compound, symmetry, method, predicted band gap [eV]
V₅La, Cmmm, ML-GGA-PBEsol, 0.0
Sr₃Mg₃Po₃As₂, I4/mmm, ML-r²SCAN+rVV10, 1.0